These calculated values have been blurred a little, so none is exact

formula  system  method  pairing energy (> 0 is attractive) for Be_C²⁻ + N_C¹⁺ -> (Be_C–N_C)¹⁻ [eV]
diamond (carbon)  defect pair of Be at a substitutional site and N at a substitutional site  approximate HSE06  3.81